Estimated by a model fitted to DFT

- polar orthorhombic HfO2, lutetium in place of one hafnium atom next to substitutional tungsten on the hafnium sublattice: ML-estimated HSE06 fixed-charge binding energy for Lu_Hf(-1) + W_Hf(-4) → Lu_Hf–W_Hf(-5) -0.38 eV